Rough figures, taken from calculations and perturbed at random.

The value we adopt for the approximate r²SCAN top of the highest hop in which the guest moves of vacancy-mediated Mg diffusion on the Pt sublattice in platinum (Pt) is about 0.76 eV.
Approximate r²SCAN puts the energy relative to the main interface site (in place of Ge, in the second atomic layer of Ge) for Te_Ge at the GaAs/Ge(001) heterointerface (incorporated dose: 1.55x10^14 at/cm2) at 0.02 eV.
When Zn migration by the vacancy mechanism in GaSb (F-43m, zinc-blende, on Ga's site, paired with a vacancy of Ga, charge -4) (remark: The guest and the vacancy have formal charges of one sign, so they may repel, and be kept together only by the definition) is treated with approximate r²SCAN, the migration barrier (in all three dimensions) is about 2.1 eV.
Checked the approximate r2SCAN+rVV10 with HSE06 band edges hole barrier from the lower sheet into the upper for PtTeSe/WSi2N4 bilayer (remark: this method failed a lab check: barrier for holes) and got about 0.02 eV.
[approximate r²SCAN] The migration barrier (in all three dimensions) for vacancy-mediated Hf diffusion on the Ga sublattice in gallium monophosphide (GaP) (2- charge state) is about 2.15 eV.
The approximate r2SCAN+rVV10 data give the work of separation for the Fm-3m Pd(111)/P63/mmc C(0001) interface as about 0.44 J/m².
Here the lowest energy found relative to the nearest pair (charge +2, 3.85 Å apart) for a nearest-neighbor Hf_Al–Zr_Al pair in alpha-aluminum(III) oxide (R-3c, No. 167) is given by approximate r²SCAN as about 0.13 eV.
Checked the approximate HSE06 + SOC hole barrier from the first layer into the second for GaAs/Al0.375Ga0.625As0.5P0.5 on GaAs(001) and got about 0.3 eV.
Our approximate dielectric-dependent hybrid + SOC estimate of the hole barrier from the first layer into the second for BiScO3/SrSn0.5Ti0.5O3 on SrSn0.5Ti0.5O3(001) is about 1.04 eV.
The approximate r²SCAN number for the lowest energy found relative to the nearest pair (charge -1, 4.24 Å apart) of C on O's site next to Nb on Hf's site in monoclinic HfO2 (P21/c) is about 1.14 eV.
The electron barrier that approximate r2SCAN+rVV10 with HSE06 band edges assigns to a film of Fm-3m Rh(111) on R3m MoS2(0001) (remark: this method failed a lab check: a barrier's change between two metals on one substrate) is about 0.54 eV.
